Estimates for ideal, clean interfaces

## trigonal MgAl2C2 (10-11) covered by cubic LaCd (100)
ML-r²SCAN+rVV10 results
remark: this method failed a lab check: work of separation
separation work: 1.7 J/m2